Estimated by a model fitted to DFT

β-Si3N4, Te_N substitutional defect immediately neighbouring one Ta atom in place of a host Si atom / ML-estimated HSE06 / binding energy at E_F = the conduction band's bottom 1.29 eV
wurtzite BeO (P63mc), Li substituting for Be directly beside In occupying one Be site / ML-predicted HSE06 (remark: shallow levels aren't counted) / thermodynamic +1/0 level above the valence band 0.43 eV